Estimates for ideal, clean interfaces

* tetragonal Zn3P2(001) on top of tetragonal InGaP2(001) [zincblende (100)]: ML-r2SCAN+rVV10 work of separation 1.13 J/m2
* I4/mmm ZrAl3(101) on F-43m ZnSe(110): ML-r2SCAN+rVV10 (remark: this method failed a lab check: work of separation) work of separation 1.31 J/m2
* hexagonal TiB2(0001) on top of tetragonal CaZnF4(101): ML-r2SCAN+rVV10 (remark: this method failed a lab check: work of separation) work of separation 3 J/m2
* I4/mmm Pt2Si(112) on P6/mmm HfB2(0001): ML-r2SCAN+rVV10 work of separation 4.99 J/m2
* monoclinic La2SiO5(100) on top of cubic NaF(100): ML-r2SCAN+rVV10 work of separation 0.74 J/m2
* Fm-3m TmN(100) on R-3m Ba2PCl(10-14): ML-r2SCAN+rVV10 work of separation 0.68 J/m2
* tetragonal MoSi2(001) on top of cubic NiO(100): ML-r2SCAN+rVV10 (remark: this method failed a lab check: work of separation) work of separation 1.37 J/m2
* I-42d AgAlS2(110) on Pna21 ZnSiN2(100): ML-r2SCAN+rVV10 work of separation 1.44 J/m2
* hexagonal YCu5(10-10) on top of tetragonal In(101): ML-r2SCAN+rVV10 work of separation 2.09 J/m2
* cubic MgPd(110) on top of hexagonal CaAgAs(10-10): ML-r2SCAN+rVV10 (remark: this method failed a lab check: work of separation) work of separation 1.87 J/m2
* Pm-3n Mo3Ge(100) on P4/mmm MnPt(110): ML-r2SCAN+rVV10 work of separation 3.67 J/m2
* orthorhombic Ag3Sn(001) on top of tetragonal RuO2(110): ML-r2SCAN+rVV10 work of separation 1.45 J/m2
* P-421c Pd4S(001) on Fm-3m Ca(110): ML-r2SCAN+rVV10 work of separation 3.36 J/m2
* hexagonal TaSi2(10-10) on top of hexagonal MoTe2(0001): ML-r2SCAN+rVV10 (remark: this method failed a lab check: work of separation) work of separation 0.9 J/m2
* hexagonal AuSn(10-10) on top of hexagonal LiPd(0001): ML-r2SCAN+rVV10 work of separation 2.02 J/m2
* P63/mmc AuSn(0001) on P63/mmc Nb4AlC3(0001): ML-r2SCAN+rVV10 work of separation 3.42 J/m2